Estimated by a model fitted to DFT

trigonal Co2AlSi2(01-11) deposited on hexagonal Zn(0001)
functional: ML-estimated r2SCAN+rVV10
work of separation W_sep: 1.88 J/m²

Fd-3m HfMo2(100) on P-6m2 NbN(10-11)
functional: ML-estimated r2SCAN+rVV10
work of separation W_sep: 4.34 J/m²

R-3 BiI3(01-12) on Fm-3m LaN(100)
functional: ML-estimated r2SCAN+rVV10
work of separation W_sep: 0.6 J/m²

orthorhombic Sr2SnS4(100) deposited on rock-salt LiI(110)
functional: ML-estimated r2SCAN+rVV10
work of separation W_sep: 0.71 J/m²